Estimated by a model fitted to DFT

film of HfC(100) on NiSi(011); ML-estimated r2SCAN+rVV10; work of separation 2.7 J m⁻²
film of Nb2C(100) on Ba2TiSi2O8(110); ML-estimated r2SCAN+rVV10 (remark: this method failed a lab check: work of separation); work of separation 2.42 J m⁻²
Al(001) in contact with BiOCl(001) (matlockite type); ML-estimated r2SCAN+rVV10 (remark: this method failed a lab check: a work of adhesion's change between two substrates); work of separation 0.28 J m⁻²
film of ScGe(001) on Al(111); ML-estimated r2SCAN+rVV10; work of separation 1.85 J m⁻²